Compound  Theory  Remark  Work of separation W_sep [J m⁻²]
La (001) on Mo2N (101)  ML-r²SCAN+rVV10  this method failed a lab check  3.1